Surrogate-model predictions

crystal & functional & remark & interfacial work of separation [J m-2] \\
\hline
Os(0001)/NbO(100) & surrogate r2SCAN+rVV10 & - & 5.06 \\
NbSi2(10-11)/hexagonal NbN(10-11) & surrogate r2SCAN+rVV10 & - & 3.52 \\
BaSnO3(110)/HfS3(001) & surrogate r2SCAN+rVV10 & - & 0.33 \\
tetragonal MoO2(100)/Rb2S(110) & surrogate r2SCAN+rVV10 & this method failed a lab check: work of separation & 0.56 \\
SrTl(111)/PrMg(111) & surrogate r2SCAN+rVV10 & - & 2.05 \\
Fd-3m ScNi2(110) on Fm-3m Al(110) & surrogate r2SCAN+rVV10 & - & 4.37 \\
Y2C3(100)/tetragonal ZrO2(001) & surrogate r2SCAN+rVV10 & this method failed a lab check: work of separation & 1.83 \\
ZrIr3(100)/AlO2H(100) & surrogate r2SCAN+rVV10 & this method failed a lab check: work of separation & 1.32 \\
YCu5(0001)/MnTiO3(01-12) & surrogate r2SCAN+rVV10 & this method failed a lab check: work of separation & 1.8 \\
ZrRu(100)/V3Si(110) & surrogate r2SCAN+rVV10 & - & 5.47 \\
Ta(110) in contact with antifluorite-structured Na2O(111) & surrogate r2SCAN+rVV10 & this method failed a lab check: a work of adhesion's change between two substrates & 0.47 \\
ThTe(110)/Hf2Te(001) & surrogate r2SCAN+rVV10 & - & 1.39 \\
P-62m Pd2Si(0001) on P63/mmc GaS(0001) & surrogate r2SCAN+rVV10 & this method failed a lab check: work of separation & 0.92 \\
BaTe3(001)/NaTmS2(10-14) & surrogate r2SCAN+rVV10 & - & 0.36 \\
Sr(111) in contact with Re-terminated rhenium diboride-structured ReB2(0001) & surrogate r2SCAN+rVV10 & this method has passed no lab check, and failed one on pairs that react & 2.03 \\
Zr(10-11)/Ni3P(100) & surrogate r2SCAN+rVV10 & - & 4.57 \\
LaSn3(100)/BaF2(110) & surrogate r2SCAN+rVV10 & this method failed a lab check: work of separation & 0.65 \\
Ir(111)/cubic HfO2(111) & surrogate r2SCAN+rVV10 & this method failed a lab check: work of separation & 1.39 \\
RbO(001)/MgTe2O5(110) & surrogate r2SCAN+rVV10 & - & 0.5 \\
BaAg2(011)/NaO(10-10) & surrogate r2SCAN+rVV10 & this method failed a lab check: work of separation & 1.22 \\
PtIn2(111)/Cu(100) & surrogate r2SCAN+rVV10 & - & 2.08 \\
LiF(100)/RuSe2(100) & surrogate r2SCAN+rVV10 & - & 0.28 \\
Cr3C(010)/MgPd(111) & surrogate r2SCAN+rVV10 & - & 3.87 \\
TaN(10-11) [P-62m]/MgAu(111) & surrogate r2SCAN+rVV10 & - & 2.16 \\